Values estimated by a neural network (not calculations)

compound  symmetry  case  theory  remark  transition level above valence band (+1/0) [eV]
Ba2SiO2Se2  P21/m  O vacancy  ML-r²SCAN+rVV10 with HSE06 band edges  further charges may be stable  1.19